| compound | symmetry | functional | result |
|---|---|---|---|
| In8Pt28W3I | C2/m | ML-DFT-r2SCAN | DOS at E$_{F}$ 0.457 per eV per atom |
| monoclinic UTi$_{2}$O$_{6}$ | C2/m, No. 12 | ML-r2SCAN+U | energy separation to the next conduction band of the same spin 0.05 eV |